Machine-learning estimates, not calculations

[surrogate r2SCAN+rVV10] Pm-3m RuAl(100) on I41/amd Mo2N(001): W_sep = 6.04 J/m²
[surrogate r2SCAN+rVV10] orthorhombic LaInO₃ (100) grown on monoclinic HfO₂ (101̄): W_sep = 1.64 J/m²
[surrogate r2SCAN+rVV10] Fe2P-type Pd₂Si (0001) grown on tetragonal CoSn₂ (100): W_sep = 2.27 J/m²
[surrogate r2SCAN+rVV10] face-centered cubic Pt (111) grown on B2 HoHg (100): W_sep = 4.98 J/m²
[surrogate r2SCAN+rVV10] hexagonal Zn (0001) grown on cubic PbTe (111) (remark: this method failed a lab check: work of separation): W_sep = 0.47 J/m²
[surrogate r2SCAN+rVV10] P4/nmm ZrSiSe(001) on Pm-3m LaMg(110): W_sep = 1.42 J/m²
[surrogate r2SCAN+rVV10] Pnma Sr3GeO(001) on Ama2 Sr2SnS4(010): W_sep = 1.44 J/m²
[surrogate r2SCAN+rVV10] cubic SrPd₂ (100) grown on cubic RuS₂ (100) (remark: this method failed a lab check: work of separation): W_sep = 1.89 J/m²
[surrogate r2SCAN+rVV10] I-42d AgAlSe2(101) on F-43m CuI(110): W_sep = 0.22 J/m²
[surrogate r2SCAN+rVV10] tetragonal CoGa₃ (111) grown on CaCu5-type YCo₅ (0001): W_sep = 3.68 J/m²
[surrogate r2SCAN+rVV10] C49 ZrSi₂ (021) grown on delafossite PtCoO₂ (112̄0): W_sep = 3.04 J/m²
[surrogate r2SCAN+rVV10] tetragonal CuAu (001) grown on orthorhombic Pd₇Se₄ (010): W_sep = 3.01 J/m²